formula & symmetry & system & theory & remark & result \\
\hline
monoclinic LaO$_4$P & No. 13 & neutral V$_{\mathrm{P}}$ defect, phosphorus chemical potential at its upper limit & ML-r²SCAN & - & E$_{form}$ 12.40 eV \\
orthorhombic AuTl$_2$Zn & No. 63 & - & ML-r²SCAN & - & shear modulus G 9.0 GPa \\
film of ScAu on boron phosphide (001) & - & - & ML-r²SCAN & - & interface energy 0.50 J/m2 \\
triclinic Cr$_2$HfPtTe$_{40}$Zn$_{36}$ & No. 1 & - & ML-r²SCAN & - & estimated bandgap 0.22 eV \\
monolayer GeSe on RuAl(110) & - & - & ML-r2SCAN+rVV10 with HSE06 band edges & this method failed a lab check & electron Schottky barrier 0.87 eV \\
bismuth(0001) coating on gallium nitride (10$\bar{1}$0) & - & - & ML-r2SCAN+rVV10 with HSE06 band edges & - & electron Schottky barrier 1.37 eV \\
a-AsSbSe (atomic ratio As:Sb:Se = 21:30:49) & - & - & ML-r2SCAN+rVV10 & a learned potential made the glass & elastic modulus (E) 19.3 GPa \\
triclinic CdLa$_2$Se$_4$ & No. 1 & - & ML-r2SCAN+rVV10 & - & electron effective mass 0.75 m₀ \\